formula, space group, method, result
Ga2La2N2PdPt, P4/nmm, ML-DFT (r2SCAN), formation energy per atom -1.13 eV per atom
1L phosphorene/NbS2 interface, -, ML-r2SCAN+rVV10, unrelaxed interfacial cleavage energy 0.36 J m-2